Approximate values: calculated results with some random noise added.

Method: approximate HSE; property: Em along [1 0 0]; structure: Al diffusing interstitially in ordered Hf0.5Zr0.5O2 (Pc, monoclinic, ordered ferroelectric, charge state +3); value: 2.43 eV.
Checked the approximate HSE migration barrier for 3D diffusion for Hf diffusing interstitially in Y2O3 (Ia-3, cubic, bixbyite, charge state +2) and got about 1.95 eV.
The approximate HSE migration barrier in the (1 0 0) plane for F diffusing interstitially in HfO2 (P2_1/c, monoclinic, monoclinic, charge state +1) (remark: The r2SCAN search in 96 sites also met a path whose top is at only about 1.8 eV; At the highest saddle the closed shell isn't the lowest electronic state; If the spin changes on the way, to 2 unpaired electrons, the barrier in r2SCAN could be as low as 1.86 eV; If the spin changes on the way, to 2 unpaired electrons, the barrier in HSE06 could be as low as 2.31 eV) is 3.35 eV.
Checked the approximate HSE migration barrier in the (0 0 1) plane for the Si–vacancy pair moving on the Zn sublattice in ZnO (P6_3mc, hexagonal, wurtzite, charge state 0) and got about 2.8 eV.
We report the approximate r²SCAN migration barrier for 3D diffusion for Nb migration by the vacancy mechanism in TiSi2 (Fddd, C54, on Ti's site, paired with a vacancy of Ti) as 4.84 eV.
We report the approximate r²SCAN migration barrier in the (0 0 1) plane for Ru diffusing interstitially in YOF (R-3m, rhombohedral, rhombohedral, charge state +2) (remark: r2SCAN's barrier changed by +0.42 eV from the smaller supercell to the larger, so it may not be converged in the cell's size; In r2SCAN the search met a form with two or more host atoms on other elements' sites, 3.0 eV under the path's top; If the spin changes on the way, to 2 unpaired electrons, the barrier in r2SCAN could be as low as 4.18 eV; If the spin changes on the way, to 2 unpaired electrons, the barrier in HSE06 could be as low as 4.18 eV) as about 4.84 eV.
For La diffusing interstitially in SnO2 (P4_2/mnm, tetragonal, rutile, charge state +3) (remark: The lowest form's or the saddle's largest moves, in the smaller cell and then in HSE06, add up to over 0.8 Å, so HSE06's value is less sure), the approximate r²SCAN migration barrier for 3D diffusion is 1.8 eV.
Density functional theory with approximate r²SCAN puts the migration barrier for 3D diffusion for Pt diffusing interstitially in BAs (F-43m, cubic, zinc-blende, charge state 0) at about 1.3 eV.
